SrCa<sub>2</sub>Cd<sub>2</sub>O<sub>5</sub> (space group P6<sub>3</sub>/m) by ML-r2SCAN -> ε<sub>elec</sub> from r2SCAN 4.06
La<sub>7</sub>Gd<sub>2</sub>Cu<sub>2</sub>ClO<sub>14</sub> (space group P2<sub>1</sub>/m) by ML-r2SCAN -> static dielectric constant κ 21.6